Machine-learning estimates, not calculations

- R-3c Cr2O3 (0001) covered by P63/mmc BN (0001): ML-predicted r2SCAN+rVV10 work of separation 0.4 J m-2